Estimated by a model fitted to DFT

{"compound": "wurtzite beryllia", "space_group": "P6₃mc, no. 186", "system": "(Si_Be–Ga_Be) defect complex", "method": "surrogate HSE", "binding energy (positive if they attract) (Ga_Be(-3) + Si_Be(-2) → Ga_Be–Si_Be(-5)) [eV]": -0.37}
{"compound": "theta-aluminium oxide", "space_group": "C2/m, no. 12", "system": "(Fᵢ–Ta_Al) defect complex", "method": "ML-predicted HSE", "binding energy (positive if they attract) (between neutral defects) [eV]": 4.66}
{"compound": "monoclinic gallia", "system": "(Mn_Ga–Be_Ga) defect complex", "method": "ML-predicted HSE", "binding energy (positive if they attract) (Be_Ga(-1) + Mn_Ga(-1) → Be_Ga–Mn_Ga(-2)) [eV]": -0.38}
{"compound": "zinc-blende GaAs", "space_group": "F-43m", "system": "Hf on Ga's site next to Zn on Ga's site", "method": "ML-estimated HSE", "binding energy (positive if they attract) (Fermi level at the valence band's top) [eV]": 0.32}
{"compound": "cadmium telluride", "system": "(Si_Cd–Si_Cd) defect complex", "method": "ML-estimated HSE", "binding energy (positive if they attract) (between neutral defects) [eV]": 0.06}
{"compound": "monoclinic HfO2", "space_group": "P21/c", "system": "Lu on Hf's site next to interstitial O", "method": "estimated HSE", "binding energy (positive if they attract) (Lu_Hf(-1) + O_i(+2) → Lu_Hf–O_i(+1)) [eV]": 0.91}
{"compound": "beta-silicon nitride", "system": "(Sn_Si–P_Si) defect complex", "method": "estimated HSE", "binding energy (positive if they attract) (Fermi level at the conduction band's bottom) [eV]": -1.33}
{"compound": "low quartz (silicon dioxide)", "system": "(V_O–Sn_Si) defect complex", "method": "ML-HSE", "binding energy (positive if they attract) (Sn_Si(0) + v_O(0) → Sn_Si–v_O(0)) [eV]": 1.89}
{"compound": "4H-silicon carbide", "system": "(Cl_C–Cl_C) defect complex", "method": "surrogate HSE", "binding energy (positive if they attract) (Cl_C(-1) + Cl_C(0) → Cl_C–Cl_C(-1)) [eV]": 0.93}
{"compound": "molybdenite (molybdenum(IV) sulfide)", "space_group": "P6₃/mmc, no. 194", "system": "(Hf_Mo–Ca_Mo) defect complex", "method": "ML-HSE", "binding energy (positive if they attract) (Ca_Mo(0) + Hf_Mo(0) → Ca_Mo–Hf_Mo(0)) [eV]": 0.86}
{"compound": "zinc-blende GaP", "space_group": "F-43m", "system": "N on P's site next to Sr on Ga's site", "method": "ML-HSE", "binding energy (positive if they attract) (N_P(0) + Sr_Ga(-1) → N_P–Sr_Ga(-1)) [eV]": 0.84}
{"compound": "monoclinic ZrO2", "space_group": "P21/c", "system": "C on Zr's site next to Re on Zr's site", "method": "surrogate HSE", "binding energy (positive if they attract) (C_Zr(0) + Re_Zr(0) → C_Zr–Re_Zr(0)) [eV]": 0.6}